Estimates, from a fitted model

Columns: ML-estimated κ_L [W/(m K)]; ML-estimated shear modulus G [GPa]
ZrBiIr: 7.9 64
Co₂Ti₀.₉V₀.₁Sn: 10 77
Ce₀.₇₇₃₅Nd₀.₁₃₆₅Fe₄Sb₁₁.₉₇: 1.4 58
MgCa₂As₂: 2.3 30
SiRu₇: 7.7 140
Ba₃RbRuO₆ (R3̄c): 1.3 34
In₀.₀₃₄₄Nb₀.₈₂₅₆VSb: 5.6 61
GeTeSe: 1.5 12
Sn₀.₉₆Bi₀.₀₅Te: 2.2 21
FeBi₃: 1.5 19
K2In2P3: 2.6 19
ScTeIn: 3.7 29
Rh₁.₉₆La₀.₀₄Se₃: 5.0 51
GeSbTe3: 0.75 15
YCuSe2: 1.4 27
Cd4Sb12S: 0.78 18
Fe3Si0.31P0.69: 4.8 75
LaTm₃S₆: 2.5 35
YbBe₂Sb₂: 6.5 33
Al₀.₇₆Ga₀.₁₈Ni₂.₉₄Ge₀.₁₂: 8 78
CsHoCdS₃: 1.5 18
Te₀.₁Sb₀.₉In₂S₄: 1.1 17
Rb5Mo21Se23: 2.1 18
Ag₂GeHgTe₄: 0.40 14